A fitted model's guesses for materials that may not exist (not calculations)

We ran ML-r2SCAN+U on Mo4O12Pt (Im-3m) (remark: without LO-TO splitting) and found that its highest zone-center phonon frequency is 830 cm⁻¹.
When B2SeTe2 (Cmce) is calculated with ML-r2SCAN (remark: without LO-TO splitting), the highest zone-center phonon frequency is 765 cm⁻¹.
When P3S8SbSc2Se4 (P-1) is calculated with ML-r2SCAN+rVV10 (remark: without LO-TO splitting), the highest zone-center phonon frequency is 582 cm⁻¹.
We ran ML-r2SCAN+rVV10 on I5LiPd2 (Pmna) (remark: without LO-TO splitting) and found that its highest zone-center phonon frequency is 279 cm⁻¹.
When Al2BaO13Sr8 (P-1) is calculated with ML-r2SCAN (remark: without LO-TO splitting), the highest zone-center phonon frequency is 800 cm⁻¹.
We ran ML-r2SCAN on BaCuScSe3 (Cmcm) (remark: without LO-TO splitting) and found that its highest zone-center phonon frequency is 240 cm⁻¹.
We ran ML-r2SCAN on NaY2WO6 (P21/c) (remark: without LO-TO splitting) and found that its highest zone-center phonon frequency is 758 cm⁻¹.
When Ag2Nb2O12Ti3 (P21/c) is calculated with ML-HSE06 (remark: without LO-TO splitting), the highest zone-center phonon frequency is 946 cm⁻¹.
When Sr2ScNbO6 (P21/c) is calculated with ML-r2SCAN (remark: without LO-TO splitting), the highest zone-center phonon frequency is 821 cm⁻¹.
When O6TiZr2 (P212121) is calculated with ML-r2SCANh (remark: without LO-TO splitting), the highest zone-center phonon frequency is 806 cm⁻¹.
We ran ML-r2SCAN on LaNbO6Sr2 (Pmmn) (remark: without LO-TO splitting) and found that its highest zone-center phonon frequency is 777 cm⁻¹.
When O12RaS3Zr (Fdd2) is calculated with ML-r2SCAN (remark: without LO-TO splitting), the highest zone-center phonon frequency is 1316 cm⁻¹.